Learned estimates of DFT results for materials that may not exist (not calculations).

Task: estimate the ML-r2SCAN meta-GGA result for Ta2NiCa2 [C2/m].
Answer: cohesive energy with SOC 4.63 eV per atom

Task: estimate the ML-r²SCAN+rVV10 result for GaSb₄Ir₃SeS₁₄ [P1̄].
Answer: cohesive energy with SOC 3.88 eV per atom

Q: What does ML-r2SCAN meta-GGA give for ErNiGa₂ [Cmcm]?
A: The cohesive energy with SOC is 4.27 eV per atom.

Q: What does ML-r²SCAN+rVV10 give for Ag₂TlAlSe₄ [I4̄]?
A: The cohesive energy with SOC is 3.23 eV per atom.